formula & symmetry & functional & estimated E$_{gap}$ [eV] \\
\hline
Gd$_2$SbMo$_4$AsO$_{18}$ & C2/c & ML-HSE & 3.88 \\
barium palladium antimonide (Ba$_2$Pd$_2$Sb) & Fdd2 & ML-HSE & 0.00 \\